# A fitted model's guesses for materials that may not exist (not first-principles results)

When a-Fe–Ge–Si (50 at.% Fe, 6 at.% Ge and 44 at.% Si) is calculated with ML-r²SCAN (remark: a learned potential made the glass), the εs is 16.
We ran ML-r2SCAN+rVV10 on Yb8TePb3ICl3 (space group R-3m) and found that its modulus of rigidity is 24 GPa.